Estimates, from a fitted model

# ML-estimated fusion temperature [kelvin]; ML-estimated total thermal conductivity [W/m·K]; ML-estimated ΔH_f [eV/atom]; ML-estimated volume per atom [Å³]
K3V2Ag3S8, 960 0.76 -0.86 24.6
La2Ge5Au3 [Ibam], 1264 12.2 -0.58 20.6
F2, 78.0 2.33 -0.22 15.15
Ti0.06Ta1.94C0.985 [P-3m1], 3292 38.8 -0.66 13.75
Ir0.5Hg0.5, 1385 37.5 0.24 16.58
RbGe2ICl8, 427 0.68 -1.17 31.6
W3Ni [Pm-3n], 2419 18.4 0.04 14.54
BaAl2GeSe6, 1220 0.69 -1.16 26.6
TeCl [Fdd2], 424 1.05 -0.36 31.5
Hg2BiAsO6, 984 1.18 -1.10 15.09
Na3EuBr6 [Fm-3m], 842 0.97 -1.91 31.2
EuTeO3, 1420 2.64 -2.33 15.05
Nb2Pd3Si5, 1653 10.7 -0.62 14.60
CrSn [P2_13], 1191 4.25 0.01 17.90
CsSF7, 295 0.78 -2.13 16.89
Ba0.88K0.12O2, 1379 1.33 -2.09 16.86
Zn3Eu, 1009 15.8 -0.31 20.5
AgNi4Pd2F13, 1149 3.07 -1.97 12.18
Pr26Pd8Ge9 [P4/mbm], 1241 1.20 -0.77 27.2
Si6I4O2, 855 2.47 -0.68 28.1
Cs3GaBr6 [Fm-3m], 772 0.396 -1.75 39.3
CrPt5, 1788 22.1 -0.14 14.76
RbScGeO4, 1640 2.61 -2.75 15.54
Te3Tm2 [Ia-3], 1842 1.79 -1.52 33.0